Estimates, from a fitted model

For each compound: ML-estimated thermal conductivity [W/(m K)]; ML-estimated shear modulus μ [GPa]; ML-estimated melting point [K]; ML-estimated Debye temperature θ_D [K]; ML-estimated highest zone-centre phonon frequency [cm⁻¹]
Ca2Na2Si3H4O12 1.8, 34.0, 1190, 510, 2222
Mg2Sn0.37Si0.63 4.0, 42.3, 1249, 460, 272
MgO0.04PtZr0.96 12, 36.9, 1727, 240, 306
Cd0.78Sr0.22F2 1.6, 30.6, 1305, 320, 383
Mg2Ge0.14Si0.86 4.4, 47.6, 1328, 560, 287
LaCoWO 4.4, 45.5, 1811, 250, 485
Mg2Ni4Te3S3 2.5, 25.7, 1181, 240, 368
NaSb0.97B0.03Te2 0.63, 11.2, 832, 160, 227
Cd0.96Zn0.04As2 1.9, 21.1, 895, 220, 262
Ca4TbGa3S10 1.1, 25.1, 1406, 300, 419
AgBiTeS 0.40, 16.0, 988, 160, 228
KTm2PI2O5 1.4, 20.8, 1430, 230, 1073
CrAgTe2 0.64, 18.1, 1119, 140, 230
K0.05Rb0.95CaF3 2.8, 27.8, 1381, 370, 382
BaEr6Sb2 2.7, 29.0, 1770, 200, 154
Gd6FeIn2 3.6, 27.2, 1309, 200, 170
FeN3 13, 41.8, 776, 450, 1724
PdI2F4 1.3, 9.4, 477, 150, 527
PtCoSb 14, 48.4, 1314, 250, 223
CuGaSe 3.5, 26.0, 1096, 240, 273
KY(MoS4)2 1.7, 12.0, 1137, 210, 506
BiOSbSe2 1.0, 24.2, 960, 180, 427
Cd0.83Be0.17Te 1.6, 16.3, 1219, 170, 410
BaLi2S2 [I4/mmm] 2.2, 31.1, 1628, 350, 394
BaAg2F4 0.78, 13.3, 898, 190, 376
Ce2Ir2S7 3.5, 44.4, 1771, 290, 378
KMg0.96Zn0.04Bi 2.5, 15.0, 1019, 210, 248
CuAsS2 1.8, 29.9, 767, 300, 374
Li0.75Cs0.2InTe1.98S0.02 1.3, 10.7, 948, 160, 330
SbGa5As4 12, 42.8, 1290, 320, 264
YbAgGa 20, 27.3, 1037, 210, 180
K0.06Cs0.94F 0.69, 10.0, 940, 170, 169